ML estimates for possibly hypothetical materials.

With ML-r2SCAN+rVV10, we obtain for the Cu2SiS3(010) (Cc)/SrGd2O4(100) (Pnma) interface (remark: this method failed a lab check) a work of separation of 1.03 J/m².

With ML-r2SCAN+rVV10, we obtain for the Mo2N(100) (I41/amd)/PdCoO2(0001) (R-3m) interface (remark: this method failed a lab check) a work of separation of 4.65 J/m².

Calculations on the C(111) (Fd-3m)/Pt3Ge2(100) (Pnma) interface with ML-r2SCAN+rVV10 (remark: this method failed a lab check) yield a work of separation of 4.05 J/m².

With ML-r2SCAN+rVV10, we obtain for the MoO3(100) (Pnma)/CuAlS2(110) (I-42d) interface (remark: this method failed a lab check) a work of separation of 0.56 J/m².

Calculations on the Ti2AlN(0001) (P63/mmc)/SrS(100) (Fm-3m) interface with ML-r2SCAN+rVV10 (remark: this method failed a lab check) yield a work of separation of 1.22 J/m².

Calculations on the MgO(100) (Fm-3m)/MgNb2O6(100) (Pbcn) interface with ML-r2SCAN+rVV10 (remark: this method failed a lab check) yield a work of separation of 1.13 J/m².

Calculations on Cmcm ZrSi2(010) on I-42m V3S(110) with ML-r2SCAN+rVV10 (remark: this method failed a lab check) yield a work of separation of 3.58 J/m².

Calculations on the CuAl(001) (C2/m)/LiTl(111) (Pm-3m) interface, coincidence cell 2 with ML-r2SCAN+rVV10 (remark: this method failed a lab check) yield a work of separation of 1.91 J/m².